Neural-network predictions.

[ML-r²SCAN] In9Fe4Cu9Rh2 (#8): width of hyperbolic range = 0.000 eV
[ML-r²SCAN] VNiZnGa (#119): width of hyperbolic range = 0.000 eV
[ML-r²SCAN] Hf6GeTe2 (#189): width of hyperbolic range = 0.000 eV
[ML-r²SCAN] MgZnFe2Co2Sn2Ge2 (#59): width of hyperbolic range = 0.000 eV